Approximate values: calculated results with some random noise added.

For the grain boundary segregation free energy of beryllium in titanium at 500 K, approximate r²SCAN yields about -0.2 eV.
The approximate r²SCAN prediction for the grain boundary segregation free energy of chromium in platinum at 900 K is about -0.03 eV.
Property: grain boundary segregation free energy; system: platinum in gold at 850 K; approximate r²SCAN value: about -0.4 eV.
For the grain boundary segregation free energy for rhodium in tantalum at 400 K, the approximate r²SCAN value is -0.3 eV.
Property: grain boundary segregation free energy; system: Co in Mo at 700 K; approximate r²SCAN value: about -0.8 eV.
At the approximate r²SCAN level, the grain boundary segregation free energy for antimony in platinum at 900 K is -0.31 eV.
Note on Cr in Ag at 500 K: grain boundary segregation free energy with approximate r²SCAN is -0.12 eV.
[approximate r²SCAN] The grain boundary segregation free energy for antimony in aluminum at 400 K is about -0.8 eV.
Here the grain boundary segregation free energy for Y dissolved in Co (hcp) at 650 K is given by approximate r²SCAN as about -1.4 eV.
System: barium in tantalum at 700 K; functional: approximate r²SCAN; grain boundary segregation free energy: about -1.6 eV.
We consider tin in aluminum at 600 K, for which the approximate r²SCAN grain boundary segregation free energy is about -0.90 eV.
For Bi in Pt at 600 K, approximate r²SCAN gives the grain boundary segregation free energy as about -0.72 eV.
This section concerns tungsten in molybdenum at 900 K, whose grain boundary segregation free energy in approximate r²SCAN is -0.08 eV.
